We used a machine-learned model to estimate what the named method would give for every value below; these are not calculations or measurements. Some random noise has been added.

Our surrogate HSE06 estimate of the pair dissociation energy (energy needed to split the neutral pair into isolated neutral defects) for a single Ta atom replacing In adjacent to Au at an interstitial site in InP (F-43m) is 1.18 eV.
The defect-defect binding energy that surrogate HSE06 assigns to an interstitial Ti atom and the O interstitial on neighbouring sites in zinc-blende InP (remark: all defects neutral) is about 2.2 eV.
Surrogate HSE06 predicts the pair binding energy for the first-neighbour pair formed by a single B interstitial and a single Li atom replacing Hf in polar orthorhombic HfO2 (remark: all defects neutral) to be 7.9 eV.
Surrogate HSE06 neutral complex binding energy for ZrO2 (P21/c) with Si at a site normally held by O sitting right next to Cu substituting for Zr: 4.98 eV.
Next is one Bi atom in place of a host Ga atom immediately neighbouring an extra Ag atom between lattice sites in GaN (P63mc), where surrogate HSE06 puts the pair dissociation energy (energy needed to split the neutral pair into isolated neutral defects) at 0.5 eV.
For the Cu-on-Si substitution and F at an interstitial site on neighbouring sites in SiC (P63mc) (remark: all defects neutral), surrogate HSE06 gives the pair binding energy as 1.90 eV.
The surrogate HSE06 defect-defect binding energy for P at a site normally held by Al with a single Cr atom replacing Al as its nearest neighbour in θ-Al2O3 (remark: all defects neutral) is 0.75 eV.
Q: What is the surrogate HSE06 binding energy (drop in energy from two distant neutral defects to one neutral pair) for a pair of adjacent defects in CdTe (F-43m) comprising C at an interstitial site and the Mo-on-Cd substitution? A: 3.4 eV.
According to surrogate HSE06, the defect-pair binding energy for an adsorbed Ru atom and a single Pt adatom side by side in monolayer MoS2 (remark: all defects neutral) equals 2.97 eV.
Surrogate HSE06 puts the neutral binding energy (referenced to the two isolated neutral defects, positive if pairing is favoured) for the nearest-neighbour configuration of S substituting for N and a single Mo interstitial in cubic BN at about 1.5 eV.
For the first-neighbour pair formed by an interstitial Co atom and a single Se atom replacing O in HfO2 (Pca21) (remark: all defects neutral), the defect-pair binding energy expected from surrogate HSE06 is 0.60 eV.
Note that the surrogate HSE06 neutral complex binding energy for a single Te atom replacing S with N occupying one S site as its nearest neighbour in monolayer MoS2 is 1.1 eV.
In the surrogate HSE06 description of the nearest-neighbour configuration of O substituting for N and Mo on the Al sublattice in AlN (P63mc), the binding energy (drop in energy from two distant neutral defects to one neutral pair) is 0.9 eV.
This section concerns the first-neighbour pair formed by an extra Al atom between lattice sites and interstitial H in wurtzite GaN, whose defect-pair binding energy (all species neutral, positive for attraction) in surrogate HSE06 is 1.3 eV.
The surrogate HSE06 complex binding energy (sum of the two neutral formation energies minus that of the neutral pair) for a pair of adjacent defects in monolayer MoTe2 comprising substitutional Be on the Te site and Si substituting for Mo is 2.24 eV.
Density functional theory with surrogate HSE06 puts the pair binding energy (energy of the isolated neutral defects minus that of the neutral pair) for P substituting for In in the first coordination shell of interstitial vanadium in In0.5Ga0.5As, with In and Ga in alternate (001) planes (the real alloy is mostly random) at 1.7 eV.
The surrogate HSE06 functional places the defect-defect binding energy for a defect pair in CeO2 with N substituting for O next to B occupying one Ce site (remark: all defects neutral) at about 0.0 eV.
Our surrogate HSE06 estimate of the pair dissociation energy (energy needed to split the neutral pair into isolated neutral defects) for a pair of adjacent defects in bixbyite Y2O3 comprising the N interstitial and Se on the O sublattice is 0.8 eV.
